Estimated by a model fitted to DFT

We ran ML-estimated r2SCAN+rVV10 on Fm-3m Co2MnGe(111) covered by Fm-3m Ac(111) and found that its work of separation is 3.59 J/m². We ran ML-estimated r2SCAN+rVV10 on Fm-3m ZrC(100) covered by Pm-3m LaMg(100) and found that its work of separation is 1.78 J/m².